According to ML-r2SCAN with HSE06 band edges, Hg vacancy in HgRh2Se4 [Fd-3m] (in the growth that favours it most) (remark: further charges may be stable) has a formation energy with Fermi level in mid gap of 1.1 eV.

According to ML-r2SCAN+rVV10 with HSE06 band edges, a S-on-Ac antisite in Cs4Li2Ac3Al3S12 [#2] (under the most favorable growth conditions for the defect) (remark: further charges may be stable) has a formation energy with Fermi level in mid gap of 1.4 eV.

At the ML-r2SCAN with HSE06 band edges level, substitutional Be on the Al site in Al2Si2O7 [#15] (under the most favorable growth conditions for the defect) (remark: further charges may be stable) shows a formation energy with Fermi level in mid gap of 0.4 eV.

According to ML-r2SCAN+rVV10 with HSE06 band edges, substitutional I on the Te site in InSiTe3 [#162] (under the most favorable growth conditions for the defect) (remark: further charges may be stable) has a formation energy with Fermi level in mid gap of 0.7 eV.

At the ML-r2SCAN with HSE06 band edges level, substitutional N on the B site in Ag2GaBSe4 [#82] (under the most favorable growth conditions for the defect) (remark: further charges may be stable) shows a formation energy with Fermi level in mid gap of 3.3 eV.

According to ML-r2SCAN+rVV10 with HSE06 band edges, interstitial Au in Y3Au3As4 [I-43d] (in the growth that favours it most) (remark: further charges may be stable) has a formation energy with Fermi level in mid gap of 0.9 eV.

According to ML-r2SCAN with HSE06 band edges, O vacancy in SrTeO3·H2O [P21/c] (in the growth that favours it most) (remark: further charges may be stable) has a formation energy with Fermi level in mid gap of 1.5 eV.

According to ML-r2SCAN with HSE06 band edges, the Nb vacancy in Cu3NbSe2S2 [#35] (under the most favorable growth conditions for the defect) (remark: further charges may be stable) has a formation energy with Fermi level in mid gap of 1.9 eV.

According to ML-r2SCAN+rVV10 with HSE06 band edges, substitutional Sb on the Ge site in Ba7Ge4Te5 [#6] (under the most favorable growth conditions for the defect) (remark: further charges may be stable) has a formation energy with Fermi level in mid gap of 0.6 eV.

At the ML model of the study of a defect (r2SCAN, against HSE06's band edges, with one trapped carrier's self-interaction removed) level, Se on Br's site in SmBi2O4Br [P4/mmm] (remark: further charges may be stable) shows a defect's formation energy in mid-gap, under the growth that favours it of 0.5 eV.

According to ML-r2SCAN with HSE06 band edges, the F vacancy in matlockite-type SrIF (under the most favorable growth conditions for the defect) (remark: further charges may be stable) has a formation energy with Fermi level in mid gap of -0.2 eV.

According to ML-r2SCAN+rVV10 with HSE06 band edges, a Lu interstitial in LuHS [#187] (under the most favorable growth conditions for the defect) (remark: further charges may be stable) has a formation energy with Fermi level in mid gap of 5.2 eV.

At the ML-r2SCAN with HSE06 band edges level, Li on Zn's site in ZnS [F-43m] (in the growth that favours it most) (remark: further charges may be stable) shows a formation energy with Fermi level in mid gap of -0.2 eV.

According to ML-r2SCAN with HSE06 band edges, a Sn-on-Zn antisite in Zn2SnSiN4 [#1] (under the most favorable growth conditions for the defect) (remark: further charges may be stable) has a formation energy with Fermi level in mid gap of 0.7 eV.

According to ML-r2SCAN+rVV10 with HSE06 band edges, substitutional Al on the Zn site in Sr2ZnTeS5 [#36] (under the most favorable growth conditions for the defect) (remark: further charges may be stable) has a formation energy with Fermi level in mid gap of 0.3 eV.

At the ML-r2SCAN with HSE06 band edges level, substitutional As on the Se site in Sc2Se3 [#12] (under the most favorable growth conditions for the defect) (remark: further charges may be stable) shows a formation energy with Fermi level in mid gap of 1.1 eV.

At the ML-r2SCAN+rVV10 with HSE06 band edges level, Pr on Zn's site in CaZn2Sb2 [P-3m1] (in the growth that favours it most) (remark: further charges may be stable) shows a formation energy with Fermi level in mid gap of 2.0 eV.

According to an ML model of the study of a defect (r2SCAN, against HSE06's band edges), interstitial Al in Al4SnO8 [C2/m] (remark: further charges may be stable) has a defect's formation energy in mid-gap, under the growth that favours it of 2.4 eV.

According to ML-r2SCAN with HSE06 band edges, a H interstitial defect in BaCO3 [#62] (under the most favorable growth conditions for the defect) (remark: further charges may be stable) has a formation energy with Fermi level in mid gap of 1.7 eV.

According to ML-r2SCAN with HSE06 band edges, the Ba vacancy in Ba7CaBe4N8 [#139] (under the most favorable growth conditions for the defect) (remark: further charges may be stable) has a formation energy with Fermi level in mid gap of 2.8 eV.

According to ML-r2SCAN+rVV10 with HSE06 band edges, substitutional Sm on the Mg site in Ba2MgBi2 [#36] (under the most favorable growth conditions for the defect) (remark: further charges may be stable) has a formation energy with Fermi level in mid gap of 0.8 eV.

At the ML model of the study of a defect (r2SCAN, against HSE06's band edges) level, Co on Ag's site in NaAgF2 [R-3m] (remark: further charges may be stable) shows a defect's formation energy in mid-gap, under the growth that favours it of 1.1 eV.

According to ML-r2SCAN with HSE06 band edges, substitutional Li on the Mg site in Mg3B2N4 [#58] (under the most favorable growth conditions for the defect) (remark: further charges may be stable) has a formation energy with Fermi level in mid gap of 1.3 eV.

According to ML-r2SCAN+rVV10 with HSE06 band edges, a H interstitial defect in InSe [#194] (under the most favorable growth conditions for the defect) (remark: further charges may be stable) has a formation energy with Fermi level in mid gap of 1.7 eV.